A fitted model's guesses for possibly hypothetical materials (not simulated directly):

When rhombohedral HgGa2Te2 (mercury gallium telluride) (R-3m) is calculated with ML-r²SCAN, the electronic permittivity by r2SCAN is 9.1.